# Estimates from a network trained on simulations for real and hypothetical materials (not simulated directly)

[ML-r2SCAN and HSE06] BaMg3Zr2C2O12 (Fmmm): electronic permittivity = 3.30